ML-r2SCAN gives TiIrSb in F-43m a static dielectric constant ε_0 of 24.6. ML-r2SCAN predicts that ScF₃ in Cmcm, #63 has an orientation-averaged linear expansion coefficient α(300 K) of 11.6 ppm/°C. ML-r2SCAN gives CdSr₃O₄ in Cmmm, #65 an electronic dielectric constant of 3.91. ML-r2SCAN predicts that amorphous Ge44In35As21 oxide (remark: a learned potential made the glass) has a static dielectric constant of 10.4. an ML model of a dielectric-dependent hybrid+SOC predicts that the KₓNa₁₋ₓSbO₃ (x = 0.5)/BaTiO₃ interface (substrate: Ba₀.₅Pb₀.₅SnO₃(001)) (remark: this method failed a lab check) has a valence band offset ΔE_v (positive if lower in BaTiO₃) of -0.54 eV. ML-HSE06 gives interstitial H in Mn6WO12 in R-3 (remark: further charges may be stable) an E(0/1+) - E_VBM of 1.95 eV. ML-r2SCAN predicts that Mg5Pd9PtAu9 in P4/mmm has a formation enthalpy of -0.46 eV/atom. ML-HSE06 predicts that PdAg₂Cs₂Br₆ in C2/m, #12 has an estimated energy gap of 2.34 eV. ML-r2SCAN+rVV10 predicts that NbSe₃(001)/Ru(101̄1), coincidence cell 3 (remark: this method failed a lab check) has a work of separation of 2.34 J m⁻². ML-HSE06 gives MgRaSrSbP in Cmc2₁, #36 an electronic dielectric constant of 7.86. ML-r2SCAN gives the Au₃Cu/O-terminated diamond(110) metal-semiconductor junction a specific interfacial energy of 2.61 J m⁻². ML-r2SCAN+rVV10 with HSE06 band edges predicts that K₂S(110) grown on WSe₂(0001), coincidence cell 2 has a valence band offset ΔE_v (positive if lower in WSe₂) of 0.00 eV. ML-r2SCAN+rVV10 gives Cmcm TiSi2(010) on Ibam SiSe2(100) (remark: this method failed a lab check) a work of separation of 0.95 J m⁻². ML-r2SCAN gives the (011) surface of Hf6MgV6ZnAg10 in Immm a work function φ of 3.87 eV. ML-r2SCAN predicts that Al₂Mn₅Ge₃ in I4/mmm, #139 has an estimated energy gap of 0.00 eV. ML-r2SCAN with HSE06 band edges predicts that interstitial H in CoP2 in P21/c (remark: further charges may be stable) has an E(0/1+) - E_VBM of 0.67 eV. ML-r2SCAN+rVV10 predicts that Ca4Mg3Be6Cd2Te15 in P-1 has a lattice contribution to the thermal conductivity at 300 K (directional average, single isotope per element, r2SCAN + BTE) of 1.18 W m⁻¹ K⁻¹. ML-r2SCAN on a learned potential's paths predicts that Rh migration by the vacancy mechanism in Mg6MnRh5 in Cmmm (path: the easiest) has an E_m of 2.05 eV. ML-r2SCAN gives MgYbB₂₄C₄ in P4/mmm, #123 a formation enthalpy of -0.19 eV/atom. ML-r2SCAN predicts that a (101̄0)-oriented surface of Rh in P6₃/mmc, #194 has a work function φ of 4.98 eV. ML-r2SCAN+rVV10 predicts that GaScP₆N₁₂ in P1̄, #2 has a bulk modulus of 181 GPa. ML-r2SCAN+rVV10 gives amorphous Si51La41Cu8 oxynitride with 72% N (remark: a learned potential made the glass) a ΔE_form of -1.87 eV/atom. ML-r2SCAN+rVV10 with HSE06 band edges gives Ag(001) on top of lithium niobate-structured LiNbO₃(112̄0) an n-SBH of 0.69 eV. ML-r2SCAN+rVV10 with HSE06 band edges predicts that Rh(001) on top of Si-terminated X1 oxyorthosilicate-structured La₂SiO₅(010) has an n-SBH of 2.71 eV.